## crystalline WN on amorphous ZrO2 with 4.5 O/nm² between them
ML-DFT (r2SCAN) results
remark: a learned potential made the glass; this method failed a lab check
effective metal work function: 4.56 eV

## crystalline TaZrN2 electrode on amorphous HfSiO4, with 4.5 O/nm² at the interface
ML-DFT (r2SCAN) results
remark: a learned potential made the glass; this method failed a lab check
effective metal work function: 4.64 eV

## crystalline Pd3Ir on amorphous Al2O3
ML-DFT (r2SCAN) results
remark: a learned potential made the glass; this method failed a lab check
effective metal work function: 5.26 eV

## CdW on amorphous HfSiO4
ML-DFT (r2SCAN) results
remark: a learned potential made the glass; this method failed a lab check
effective metal work function: 4.04 eV